Machine-learning estimates, not calculations

GaSb (space group F-43m), Ti_Ga bound to a nearest-neighbour Ga vacancy in the -2 charge state, zinc-blende
functional: ML-HSE06
activation energy for migration: 1.82 eV

TiN (space group Fm-3m), N-site Sn with an adjacent N vacancy, rock-salt
functional: ML-estimated r2SCAN
activation energy for migration: 4.01 eV